compound, symmetry, functional, absorption cross section per unit volume of a small sphere in water from 700 to 1350 nm [μm²/μm³]
LuZr3BS4, I41/acd, ML-r²SCAN, 9.6